Surrogate-model predictions

Within ML-r2SCAN+rVV10, Pnma Ca2Sn (001) with a Cmcm TiSi2 (010) overlayer (remark: this method failed a lab check: work of separation) is found to have a work of separation (WoS) of 1.56 J/m^2.